# ML estimates for known or invented materials

When ordered Mg₀.₅Cd₀.₅Se [Cm] is calculated with ML-DFT (r2SCAN), the refractive index anisotropy (Δn) is 0.020.

When CsRbSiSe₃ [C2/m] is calculated with ML-r²SCAN+rVV10 shifted to the HSE06 gap, the predicted absorption onset energy minus bandgap is 0.433 eV.

We ran ML-r²SCAN+rVV10 with HSE06 band edges on Fm-3m Au(100) on P63mc InN(10-10) (remark: this method failed a lab check) and found that its hole injection barrier is 1.11 eV.

When Y4Zn3Fe2 [P2/m] is calculated with ML-DFT (r2SCAN), the volume magnetization μ0M is 0.189 T.

When Al2Pd4Br9Cl9 [Pbcm] is calculated with ML-hybrid DFT (HSE06), the predicted smallest direct gap is 1.70 eV.

When Cr(110) on LiCl(110) (rock salt structure) is calculated with ML-r²SCAN+rVV10 (remark: this method failed a lab check), the θc is 138 degrees.

When the strontium nickel boride SrNiB₄ [Pbam] is calculated with ML-DFT (r2SCAN), the reflectance at 450 nm is 39.0 %.

We ran ML-r²SCAN shifted to the HSE06 gap on Ag2BiNdS4 [P2/m] and found that its α_direct at λ = 589 nm is 0.3 per μm.

We ran ML-DFT (r2SCAN) on Hf4NbCo3 [Pmmm] and found that its Debye temperature (ΘD) is 307 K.

When YSe3O3F3 [P63] (at 300 K) is calculated with ML-r²SCAN+rVV10, the lattice contribution to the thermal conductivity is 0.93 W/mK.

We ran ML-DFT (r2SCAN) on MoAu2In [Fm-3m] and found that its solar absorptance at zero transmittance is 43.0 %.

When the (10-14) surface of In2GeS [R-3c] is calculated with ML-DFT (r2SCAN), the predicted energy gap at the surface is 0.30 eV.

We ran ML-r²SCAN+U on the strontium uranium tin oxide Sr₄USnO₈ [P4/mmm] and found that its K/μ is 2.33.

When the thallium lithium uranium sulfide Tl₂LiUS₄ [P2/m] is calculated with ML-DFT (r2SCAN), the ΔE to next VB (same spin) is 0.240 eV.

When Ga₂CoCSb [P4/mmm] is calculated with ML-DFT (r2SCAN), the bulk modulus (K) is 120 GPa.

We ran ML-r²SCAN+rVV10 on Sb4As2S3 [P-3m1] and found that its total DOS at the Fermi energy is 0.0495 per eV per atom.

When intermetallic Ba₂Pd₃AuBi₄ [P-4m2] is calculated with ML-DFT (r2SCAN), the Im ε_inter at ħω = 1.25 eV is 19.7.

We ran ML-DFT (r2SCAN) on RbClO4 [F-43m] and found that its predicted ∂Eg/∂(ln V) is -1.96 eV.

When the actinium scandium oxide AcScO₃ [R-3c] is calculated with ML-r²SCAN+U, the predicted smallest direct gap is 4.71 eV.

When Zn₄As₂Se [P4₂/nmc] is calculated with ML-DFT (r2SCAN), the Poisson ratio is 0.279.

We ran ML-DFT (r2SCAN) on intermetallic Fe₃Mg₈ [R-3m] and found that its single-crystal elastic constant C13 is 16 GPa.

When intermetallic In₂TlBi [Pmmn] is calculated with ML-r²SCAN+rVV10, the average interband ε₂ between 800 and 2500 nm is 71.7.

When SrMgN₂Si₂ [P-3m1] is calculated with ML-DFT (r2SCAN), the reflectance at 550 nm is 33.8 %.

We ran ML-r²SCAN+rVV10 on TiAl(101) bonded to B-terminated ScB₂(0001) and found that its vertical distance across the interface is 1.70 Å.